amorphous Zn37Hf32Y31 oxide by ML-r2SCAN+rVV10 (remark: a learned potential made the glass) -> mass density ρ_m 6.9 g cm⁻³
Mg2In9Ga (P4/mmm) by ML-r2SCAN -> plasma frequency 7.8 eV
a-SiO2/(Mo,Ca)O_x/a-HfO2 (Mo:Ca = 75:25 in the interlayer) by ML-r2SCAN (remark: a learned potential made the glass; this method failed a lab check; the HfO2 is largely crystalline) -> threshold-voltage change (ΔV_TH) -0.42 V
Ti3SiC2 contact to Si(110), with segregated Zn by ML-r2SCAN -> interfacial energy σ 0.4 J/m2
amorphous Se61Mg39 oxynitride with 13% N by an ML model of a learned potential -> ρ_mass 3.6 g cm⁻³
orthorhombic Zn3BeO4 (Pmn21), Cl dopant on an O site, growth conditions most conducive to defect formation by ML-r2SCAN with HSE06 band edges (remark: further charges may be stable) -> formation energy (E_F = E_g/2) 0.2 eV
orthorhombic Sr12Nd2Ta2Fe6O29 (Pmm2) by ML-r2SCAN -> shear modulus μ 70 GPa
monoclinic Si28Y4C31 (Pc) by ML-r2SCAN -> electronic contribution to the dielectric constant 7.3